Output of a DFT surrogate for materials that may not exist (not simulated directly):

formula, symmetry, system, method, remark, result
CsNaPa2Te6, Fm-3m, -, ML-r²SCAN+rVV10, -, predicted band gap 0.5 eV
V8Cu15Hg5O40, F-43m, -, ML-DFT (r2SCAN), -, hole effective mass m_p* 9 m0
Cl6 Pb1 Rb1 Ti1, C2, -, ML-r²SCAN+U+rVV10, -, hole effective mass m_p* 11 m0
trigonal Ho₂O₂Se(0001) grown on cubic CdTe(110), -, -, ML-r²SCAN+rVV10, this method failed a lab check, ideal work of separation (W_sep) 0.3 J/m2
C1 Cr5 Ge3, P6₃/mcm, "neutral Cr vacancy, Cr-rich growth conditions", ML-DFT (r2SCAN), -, defect formation enthalpy ΔH_f 0.7 eV
In₂AsP(110)–Zr₂Si interface, -, -, ML-DFT (r2SCAN), -, interfacial energy γ 0.1 J/m2
Ag1 In1 S4 Zn2, Cm, (010) slab, ML-DFT (r2SCAN), -, IP 5.9 eV
"interface of GaAs₀.₄₃₇₅P₀.₅₆₂₅ with GaAs₀.₉₃₇₅P₀.₀₆₂₅, (001) orientation, at the in-plane lattice constant of GaAs", -, -, ML-HSE06 + spin-orbit coupling, this method failed a lab check, band offset VBM(GaAs₀.₄₃₇₅P₀.₅₆₂₅) − VBM(GaAs₀.₉₃₇₅P₀.₀₆₂₅) -0.1 eV
AlSbTe3, Pnma, carriers: electrons, "ML-HSE06 with spin-orbit coupling where it matters, over all directions", -, electron effective mass 0.4 m0
cubic AlAs(110)/tetragonal SrTiN₂(001) heterointerface, -, -, ML-r²SCAN+rVV10 with HSE06 band edges, -, band offset VBM(AlAs) − VBM(SrTiN₂) -0.6 eV
F6 Li3 Tl1, P2₁/c, -, ML-r²SCAN+rVV10, -, predicted band gap 4.2 eV
C13H18N2O4, Cc, -, ML-r²SCAN+rVV10, -, predicted band gap 3.4 eV
titanium (Ti), P6₃/mmc, isolated Fe impurity, ML-DFT (r2SCAN), -, solution energy relative to the elemental solute 0.6 eV
As4 Hf3 Sb8 Sc6 Y3, C222, -, ML-DFT (r2SCAN), -, predicted band gap 0.0 eV
In3 Lu3 Mg3 O24 Sn3 Y4, Pc, -, ML-hybrid DFT (HSE06), -, high-frequency relative permittivity 3.8
Cu(110)/1L-GeS contact, -, -, ML-r²SCAN+rVV10, -, unrelaxed work of separation W_sep 1.7 J/m2
Pd1 S32 Zr15, P1, -, ML-hybrid DFT (HSE06), -, predicted band gap 0.8 eV
Ca3 Sn4 Zn7, Imm2, -, ML-DFT (r2SCAN), -, plasma frequency 3.3 eV
amorphous Sb7P5Te86Se2, -, -, ML-r²SCAN with HSE06's shift, a learned potential made the glass; this method failed a lab check, predicted Tauc optical gap 0.5 eV
Hf2 Mo1 Tl1, P4/mmm, -, ML-DFT (r2SCAN), -, predicted band gap 0.0 eV
Os(0001)/1L-WSi₂N₄ contact, -, -, ML-r²SCAN+rVV10, -, unrelaxed work of separation W_sep 0.5 J/m2
Ga1 O16 P4 Y3, Pnma, "(011) slab, from the bulk band edges", ML-DFT (r2SCAN), -, IP 8.0 eV
La7Bi3Sb4Au12, F-43m, -, ML-DFT (r2SCAN), -, plasma frequency 1.6 eV
Ca1 Pd1 Rh1, Pnma, "calcium–palladium anti-site defect pair, charge: 0", ML-DFT (r2SCAN), -, ΔE for site exchange of a nearby atom pair 1.9 eV